LaScO3 (space group Ibca), neutral O vacancy, O-rich by ML-r²SCAN -> formation enthalpy 6.59 eV
Ga3AsS3 (space group Pmm2), neutral As vacancy, As-rich by ML-r²SCAN -> formation enthalpy 3.16 eV
O6 Rb1 Te1 V1 (space group #65), neutral vacant vanadium site, V-rich by ML-r2SCAN+U -> formation enthalpy 12.18 eV
C4 Mn5 Nb3 (space group #6), neutral vacant C site, C-rich by ML-r²SCAN -> formation enthalpy 0.95 eV
Sr1 V1 Zr3 (space group #62), neutral vacant Zr site, Zr-rich by ML-r2SCAN+U -> formation enthalpy 2.08 eV
N2 Na1 Re1 (space group #11), neutral vacant N site, N-rich by ML-r²SCAN -> formation enthalpy 1.60 eV
Ni15ZnSi24 (space group P3m1), neutral Ni vacancy, Ni-rich by ML-r²SCAN -> formation enthalpy 1.49 eV
Pt5Ge2 (space group C2/c), neutral Pt vacancy, Pt-rich by ML-r²SCAN -> formation enthalpy 0.44 eV